BeZn2O3 (space group Immm) by ML-DFT (r2SCAN) → isotopically pure average lattice thermal conductivity at 300 K (r2SCAN, BTE) 7.9 W m⁻¹ K⁻¹
CsTeO2F (space group Cm), at 300 K by ML-DFT (r2SCAN) → isotopically pure lattice thermal conductivity 0.80 W m⁻¹ K⁻¹